ML-r²SCAN+rVV10 predicts that the interface between Pt(001) and RuO$_2$(110) (remark: this method failed a lab check) has an adhesion work (no more than twice the surface energy of the metal) of 2.03 J m-2.